Surrogate-model predictions for real and hypothetical materials (not first-principles results):

ML-r²SCAN gives Ta6PtZn [Pm-3] a cohesive energy with spin-orbit coupling of 6.72 eV/atom.
ML-r²SCAN predicts that ScZrPd4Zn2 [P4/mmm] has a cohesive energy with spin-orbit coupling of 4.37 eV/atom.
ML-r²SCAN gives La2Sc2TiTe5 [Cmmm] a cohesive energy with spin-orbit coupling of 4.49 eV/atom.
ML-r²SCAN gives cobalt antimony sulfide (CoSbS) [Pca2$_{1}$, orthorhombic] a cohesive energy with spin-orbit coupling of 3.68 eV/atom.
ML-r²SCAN gives MgNi14Cu [Amm2] a cohesive energy with spin-orbit coupling of 4.34 eV/atom.
ML-r²SCAN gives WRuSi [C2/m, monoclinic] a cohesive energy with spin-orbit coupling of 6.43 eV/atom.
ML-r²SCAN predicts that Ca$_{2}$PtTe [F222, orthorhombic] has a cohesive energy with spin-orbit coupling of 4.11 eV/atom.
ML-r²SCAN predicts that Ca3Ir2Ge4 [C2/m] has a cohesive energy with spin-orbit coupling of 4.49 eV/atom.
ML-r2SCAN+rVV10 gives Ba$_{12}$La$_{2}$Ag$_{3}$Pt$_{3}$ [Cmmm, orthorhombic] a cohesive energy with spin-orbit coupling of 3.38 eV/atom.
ML-r²SCAN predicts that Co$_{12}$Ir$_{17}$ [I-43m, cubic] has a cohesive energy with spin-orbit coupling of 5.63 eV/atom.
ML-r2SCAN+rVV10 gives CsAgTl$_{2}$I$_{4}$ [P2/m, monoclinic] a cohesive energy with spin-orbit coupling of 2.31 eV/atom.
ML-r²SCAN gives Hf$_{16}$Mg$_{7}$ScIr$_{10}$ [P-1, triclinic] a cohesive energy with spin-orbit coupling of 5.89 eV/atom.
ML-r²SCAN predicts that BaCa$_{2}$Zn$_{3}$Cd$_{6}$Sn$_{2}$ [P4/mbm, tetragonal] has a cohesive energy with spin-orbit coupling of 2.00 eV/atom.
ML-r²SCAN predicts that CsAsO(OH)$_{4}$ [P-1, triclinic] has a cohesive energy with spin-orbit coupling of 3.82 eV/atom.
ML-r²SCAN predicts that ZrMn$_{6}$Ga$_{2}$Sn$_{4}$ [P6/mmm, hexagonal] has a cohesive energy with spin-orbit coupling of 3.47 eV/atom.
ML-r2SCAN+rVV10 predicts that KInTePdBr$_{4}$ [Imm2, orthorhombic] has a cohesive energy with spin-orbit coupling of 2.90 eV/atom.
ML-r²SCAN predicts that CaSnAuGe2 [I-4m2] has a cohesive energy with spin-orbit coupling of 3.55 eV/atom.
ML-r²SCAN predicts that Sc$_{6}$Zn$_{3}$Cr$_{4}$Ga$_{3}$Pt$_{8}$ [I-42m, tetragonal] has a cohesive energy with spin-orbit coupling of 4.67 eV/atom.
ML-r2SCAN+rVV10 gives Hg$_{2}$InSbAs [P2$_{1}$/m, monoclinic] a cohesive energy with spin-orbit coupling of 2.07 eV/atom.
ML-r²SCAN gives VCu$_{3}$Ta [P2$_{1}$/m, monoclinic] a cohesive energy with spin-orbit coupling of 4.75 eV/atom.
ML-r²SCAN gives C$_{12}$H$_{6}$F$_{2}$N$_{2}$O$_{2}$ [P-1, triclinic] a cohesive energy with spin-orbit coupling of 5.32 eV/atom.
ML-r²SCAN gives Al$_{2}$S$_{2}$ZnSn$_{3}$ [Cm, monoclinic] a cohesive energy with spin-orbit coupling of 3.41 eV/atom.
ML-r²SCAN predicts that Ba$_{6}$Ti$_{3}$Zn$_{3}$Pd$_{4}$Rh$_{2}$ [P3m1, trigonal] has a cohesive energy with spin-orbit coupling of 3.64 eV/atom.
ML-r2SCAN+rVV10 gives Rb$_{8}$Sb$_{2}$S [Immm, orthorhombic] a cohesive energy with spin-orbit coupling of 2.06 eV/atom.
ML-r²SCAN predicts that Mo$_{2}$In$_{3}$Fe$_{3}$ [P-6m2, hexagonal] has a cohesive energy with spin-orbit coupling of 3.83 eV/atom.
ML-r²SCAN gives La$_{10}$RhIn$_{3}$ [P6$_{3}$/mmc, hexagonal] a cohesive energy with spin-orbit coupling of 4.06 eV/atom.
ML-r²SCAN predicts that Sc$_{2}$Zr$_{5}$In [Amm2, orthorhombic] has a cohesive energy with spin-orbit coupling of 4.88 eV/atom.
ML-r²SCAN predicts that La$_{2}$Zn$_{2}$Sn$_{3}$ [C2/m, monoclinic] has a cohesive energy with spin-orbit coupling of 3.41 eV/atom.
ML-r2SCAN+rVV10 gives YPOSe3 [P-1] a cohesive energy with spin-orbit coupling of 4.58 eV/atom.
ML-r²SCAN gives Mo2N3Ir3 [Pmm2] a cohesive energy with spin-orbit coupling of 5.91 eV/atom.
ML-r²SCAN predicts that Ca$_{3}$Fe$_{2}$As$_{3}$ [Cmcm, orthorhombic] has a cohesive energy with spin-orbit coupling of 3.89 eV/atom.
ML-r²SCAN gives Ti$_{2}$FeInSb$_{2}$ [R3m, rhombohedral] a cohesive energy with spin-orbit coupling of 3.81 eV/atom.